Learned estimates of DFT results for real and hypothetical materials

orthorhombic PdRb₂S₂ in Immm | ML-HSE06 | high-frequency dielectric constant: 4.76
tetragonal ZnN₂O₆ in I4̄2d | ML-r2SCAN and HSE06 | high-frequency dielectric constant: 2.43
orthorhombic GaLaBa₂S₅ in Cmc2₁ | ML-HSE06 | high-frequency dielectric constant: 4.98
hexagonal SrAlBO₃F₂ in P6₃/m | ML-HSE06 | high-frequency dielectric constant: 2.48
rhombohedral CaZrS₃O₁₂ in R3c | ML-HSE06 | high-frequency dielectric constant: 2.39
monoclinic CdBi₂Te₄ in C2/m | ML-r2SCAN | r2SCAN electronic dielectric constant: 18.2
orthorhombic UAgKS₃ in Cmcm | ML-r2SCAN and HSE06 | high-frequency dielectric constant: 5.27
CuBeO2 in I-42d | ML-r2SCAN | high-frequency dielectric constant: 5.16
La4Pt4S7O7 in P-1 | ML-r2SCAN | r2SCAN electronic dielectric constant: 8.1
monoclinic Sn₆H₆LaCl₂N₂O in Pc | ML-r2SCAN and r2SCAN+rVV10 | high-frequency dielectric constant: 6.48
triclinic GeS₂O₈ in P1 | ML-r2SCAN | r2SCAN electronic dielectric constant: 2.63
ullmannite-type IrBiTe | ML-r2SCAN | r2SCAN electronic dielectric constant: 23.5
monoclinic Al₁₅BeAs₁₅S in Cm | ML-r2SCAN | r2SCAN electronic dielectric constant: 8.02
Cu2HgSiPS3 in Cm | ML-r2SCAN | high-frequency dielectric constant: 9.7
monoclinic Mn₅N₈ in C2/m | ML-r2SCAN+U and HSE06 | high-frequency dielectric constant: 12.1
monoclinic CuBa₂TeO₆ in C2/m | ML-HSE06 | high-frequency dielectric constant: 3.94
C2H6O in Pc | ML-r2SCAN0 | high-frequency dielectric constant: 2.17
trigonal Sn₃TcCa₉Te₂Se₁₂ in P3̄m1 | ML-r2SCAN | r2SCAN electronic dielectric constant: 9.4
Ba4CrHf3O12 in Cmmm | ML-PBEsol+U, on the structure from r2SCAN+U | high-frequency dielectric constant: 5.90
monoclinic B₅C₂ in C2 | ML-r2SCAN | r2SCAN electronic dielectric constant: 7.32
triclinic Ga₃In₂Al₂P₇ in P1 | ML-r2SCAN | r2SCAN electronic dielectric constant: 8.9
ScWO4Cl in C2/m | ML-r2SCAN | high-frequency dielectric constant: 3.40
rhombohedral ordered Zn₀.₅Cd₀.₅S in R3m | ML-HSE06 | high-frequency dielectric constant: 5.19
SrBi3Fe3TiO12 in P1 | ML-r2SCAN+U and HSE06 | high-frequency dielectric constant: 5.65
LuV2O6 in P-1 | ML-HSE06 | high-frequency dielectric constant: 4.81
orthorhombic V₂MgO₅ in Cmcm | ML-HSE06, on the structure from r2SCAN+U | high-frequency dielectric constant (HSE06): 3.41
rhombohedral ThO₂F₂ in R3̄m | ML-HSE06 | high-frequency dielectric constant: 2.55
trigonal Cu₄Zn₄SrRa₃F₂₄ in P3̄m1 | ML-HSE06 | high-frequency dielectric constant: 2.39
cubic SnCs₈Sb₄ in Fd3̄m | ML-r2SCAN | high-frequency dielectric constant: 6.08
tetragonal NiTiBaP₂ in I4̄m2 | ML-HSE06 | high-frequency dielectric constant: 14.3
rhombohedral IrLi₆CsO₆ in R3̄m | ML-HSE06 | high-frequency dielectric constant: 3.91
monoclinic SnZnPAs in Cc | ML-r2SCAN | r2SCAN electronic dielectric constant: 12.0